Learned estimates of DFT results for materials that may not exist (not calculations):

When calcium magnesium molybdenum sulfide (CaMgMo₆S₈) [P1, No. 1] is calculated with ML-r2SCAN, the shear modulus is 37.1 GPa.

We ran ML-r2SCAN on the Pt-Zn compound PtZn₅ [P6̄2m, No. 189] and found that its shear modulus is 48.5 GPa.